Values estimated by a neural network (not calculations)

[ML-r2SCAN+rVV10] Bi8Cu6LiKSb3 (space group P-3m1): reflectance at a wavelength of 450 nm = 57.9 %
[ML-r2SCAN meta-GGA] CsSr(CO3)F (space group P-6m2): average energy of the polar longitudinal-optic modes = 38.7 meV
[ML-DD-r2SCANH with spin-orbit coupling] LaCa3H9 (space group Cm): smallest vertical gap relative to the band gap Eg, both from DD-r2SCANH = 0.336 eV
[ML-r2SCAN+rVV10] CaSr2SbN (space group P2_1/m): predicted bandgap volume deformation potential αV = 1.78 eV